These calculated values have been blurred a little, so none is exact.

Q: What is the approximate DFT (r2SCAN) binding energy E$_b$ for $\mathrm{Ge_{Al}}^{•}$ + $\mathrm{H_{i}}$′ → ($\mathrm{Ge_{Al}}$-$\mathrm{H_{i}}$)$^{×}$ (positive = bound) for interstitial hydrogen adjacent to germanium substituting for aluminum in sapphire (Al$_2$O$_3$)? A: 1.09 eV.
Note that the approximate hybrid DFT (HSE06) ΔE$_{seg}$ (In$_{0.5}$Ga$_{0.5}$As bulk → interface) for substitutional Mg on the Ga or In site at the In$_{0.5}$Ga$_{0.5}$As/InP(001) heterointerface (1.43 x 10^14 cm^-2) is 0.1 eV.
As for InGaSb$_2$(100) [zincblende (110)] on top of WSe$_2$(0001), the interface separation energy with approximate r²SCAN+rVV10 comes out at 1.04 J m-2.
As for zinc substituting for gallium adjacent to aluminum substituting for gallium in β-Ga$_2$O$_3$, the binding energy E$_b$ for neutral pair from neutral constituents (positive = bound) with approximate hybrid DFT (HSE06) comes out at about 0.43 eV.
For a system consisting of K migration by the interstitial mechanism in SiC (P63mc, 4H, charge +1) (remark: r2SCAN's barrier changed by -0.42 eV from the smaller supercell to the larger, so it may not be converged in the cell's size; At the highest saddle the closed shell isn't the lowest electronic state), the approximate hybrid DFT (HSE06) migration energy barrier E$_m$ parallel to the (0 0 1) plane is about 2.3 eV.
For a system consisting of hafnium substituting for germanium adjacent to aluminum substituting for germanium in α-quartz GeO$_2$ (P3$_1$21, no. 152) (remark: the host may rearrange around Al_Ge–Hf_Ge(+1)), the approximate hybrid DFT (HSE06) (+/0) level's depth below the conduction band minimum is 5.3 eV.
Question: For the junction between Si$_{0.875}$Ge$_{0.03125}$Sn$_{0.09375}$ and Ge$_{0.625}$Si$_{0.375}$ on Si(110), what is the ΔE$_v$ (Si$_{0.875}$Ge$_{0.03125}$Sn$_{0.09375}$ relative to Si$_{0.375}$Ge$_{0.625}$) in approximate HSE06 with spin–orbit coupling? Answer: -0.42 eV.
In the case of As on N's site next to Zn on Ga's site in wurtzite GaN (P63mc) (remark: As_N–Zn_Ga(+3) can rearrange into a lower defect; As_N–Zn_Ga can rearrange into a lower defect), the metastable (3+/2+) level's depth below the conduction band minimum from approximate hybrid DFT (HSE06) is 2.92 eV.
